Surrogate-model predictions

Cu(100) (Fm3̄m) on top of Ru₅Si₃(010) (Pbam) by estimated r²SCAN+rVV10 → work of interfacial separation 3.62 J m-2
Pm-3m TmAu(100) on I4/mmm Y2BiO2(103) by estimated r²SCAN+rVV10 → work of interfacial separation 1.94 J m-2
Pm-3m PrHg(100) on I4/mmm Pa(110) by estimated r²SCAN+rVV10 → work of interfacial separation 2.58 J m-2
Ca(111) deposited on KMgF₃(110) (cubic perovskite type) by estimated r²SCAN+rVV10 (remark: this method failed a lab check: a work of adhesion's change between two substrates) → work of separation (WoS) 0.63 J m-2
Ti₂O(011̄1) (P3̄m1) on top of Al(100) (Fm3̄m) by estimated r²SCAN+rVV10 → work of interfacial separation 2.67 J m-2
RuO₂(110) (P4₂/mnm) on top of CuAlTe₂(001) (I4̄2d) by estimated r²SCAN+rVV10 (remark: this method failed a lab check: work of separation) → work of interfacial separation 2.03 J m-2
TiB(101) (Pnma) on top of NbIr(110) (P4/mmm) by estimated r²SCAN+rVV10 → work of interfacial separation 4.93 J m-2
Ba₂BiSbO₆(0001) (R3̄) on top of 4H SiC(0001)A by estimated r²SCAN+rVV10 → work of interfacial separation 2.41 J m-2